Estimated by a model fitted to DFT

[surrogate HSE06] β-Ga2O3, nearest-neighbor pair of substitutional Sb on the Ga sublattice and In substituting for Ga (remark: shallow levels aren't counted): thermodynamic +2/0 level above the valence band = 3.37 eV
[ML-predicted HSE06] 4H-SiC (P63mc), complex of titanium on the silicon site and a C_i interstitial (remark: shallow levels aren't counted): transition level above valence band (+2/+1) = 0.94 eV
[ML-estimated HSE06] wurtzite GaN (P63mc), C on Ga's site next to Cu on Ga's site: binding energy with the Fermi level at mid-gap = 1.19 eV
[ML-HSE06] ZrSiO4 (I41/amd), Cu on the Zr sublattice as a nearest neighbour of an extra Ni atom between lattice sites (remark: shallow levels aren't counted): transition level below conduction band (0/-1) = 3.79 eV
[surrogate HSE06] zinc-blende InP (F-43m), magnesium replacing an indium atom beside gallium replacing a phosphorus atom: binding energy of the neutral pair = 1.21 eV
[estimated HSE06] zinc-blende SiGe, Al replacing a Si atom next to an O_Ge substitution, an ordered alloy (remark: shallow levels aren't counted): transition level above valence band (0/-1) = 0.74 eV
[surrogate HSE06] α-Al2O3, K substituting for Al paired with a Be_i interstitial (remark: shallow levels aren't counted): energy of the 0/-2 transition above the valence band top = 6.93 eV
[ML-estimated r2SCAN] HfO2 (P21/c), interstitial Pd atoms with charge 0, monoclinic: migration enthalpy = 2.34 eV
[ML-estimated HSE06] In2O3 (Ia-3), +3 state of interstitially diffusing Bi, bixbyite: migration barrier = 1.54 eV
[ML-estimated HSE06] BN (F-43m), Br_N-F_N complex: neutral-state association energy = 2.42 eV
[surrogate HSE06] diamond, complex of N substituting for C and one Te atom in place of a host C atom at nearest-neighbour separation: reaction energy gain for N_C(+1) + Te_C(+1) → N_C–Te_C(+2) = 0.83 eV
[estimated HSE06] zinc-blende ZnS, Na substituting for Zn adjacent to the Hf_Zn substitutional defect: binding energy (positive if they attract) (Hf_Zn(+2) + Na_Zn(-1) → Hf_Zn–Na_Zn(+1)) = 0.92 eV
[ML-HSE06] rock-salt MgO, 1NN complex of the Cl-on-O substitution with a single O vacancy: energy released by the reaction Cl_O(+1) + v_O(+2) → Cl_O–v_O(+3) = -0.51 eV
[ML-predicted HSE06] wurtzite ZnO, N_O-Be_i pair: neutral-state association energy = 2.94 eV
[estimated HSE06] fluorite CeO2, yttrium substituting for cerium next to an extra, interstitial nitrogen atom: complex binding energy, Y_Ce(-1) + N_i(+2) → Y_Ce–N_i(+1) = 0.82 eV
[ML-r2SCAN] Si (Fd-3m), interstitial W atoms in the +2 charge state, diamond-cubic: migration barrier = 1.63 eV
[ML-estimated HSE06] monoclinic ZrO2 (P21/c), Sn_Zr-F_i pair (remark: shallow levels aren't counted): +1/0 level relative to the VBM = 0.58 eV
[ML-predicted HSE06] rutile SnO2, Be substituting for Sn in the first coordination shell of substitutional C on the O site: binding energy (positive if they attract) (between neutral defects) = 6.01 eV
[estimated HSE06] HfZrO4 (Pc), single Li interstitial and the Fe-on-Zr substitution on neighbouring sites, an ordered alloy (remark: shallow levels aren't counted): energy of the -2/-3 transition below the conduction band bottom = 0.11 eV
[surrogate HSE06] wurtzite AlN, 1NN complex of the Y_Al substitutional defect with the Ni_i defect (remark: shallow levels aren't counted): transition level above valence band (+1/0) = 2.63 eV
[surrogate HSE06 hybrid DFT] α-quartz SiO2 (No. 154), substitutional Y on the Si site next to vanadium in an interstitial position (remark: shallow levels aren't counted): E_CBM - E(0/−) = 1.25 eV
[ML-predicted HSE06] hexagonal La2O3 (P-3m1), nearest-neighbour pair of the C interstitial and one Cr atom in an interstitial position: stabilization energy of the pair in C_i(-2) + Cr_i(-1) → C_i–Cr_i(-3) = 0.61 eV
[ML-predicted HSE06] germanium, Sn at a site normally held by Ge adjacent to a single Au atom replacing Ge: binding energy for Au_Ge(0) + Sn_Ge(0) → Au_Ge–Sn_Ge(0) = 0.18 eV
[ML-estimated r2SCAN] InGaAs2, +1 state of the interstitial Li atom, ordered zinc-blende: rate-limiting migration barrier = 0.49 eV